Estimates for ideal, clean interfaces

Si(111) (Fd3̄m) on InGaO₃(101̄2) (P6₃/mmc) by ML-estimated r2SCAN+rVV10 => W_sep 2.4 J/m²
WSi₂(001) (I4/mmm) on BaPd(010) (Cmcm) by ML-estimated r2SCAN+rVV10 => W_sep 1.7 J/m²